TaSb3Ni12 (space group Im-3m), (211) surface
functional: ML-r2SCAN meta-GGA
surface formation energy: 1.58 J m⁻²

orthorhombic Mg₂HgSe₂S (space group Cmc2₁, no. 36), (100) surface plane
functional: ML-r2SCAN+rVV10
surface formation energy: 0.46 J m⁻²

Fe4As5Te3 (space group P1), (1-10) surface
functional: ML-r2SCAN+rVV10
surface formation energy: 1.08 J m⁻²

CoZnInGa (space group P42nm), (101) surface
functional: ML-r2SCAN meta-GGA
surface formation energy: 1.16 J m⁻²